Q: What does ML-r2SCAN meta-GGA give for Cr₃Ta/amorphous SiO₂ (remark: a learned potential made the glass)?
A: The unrelaxed work of separation is 2.1 J/m².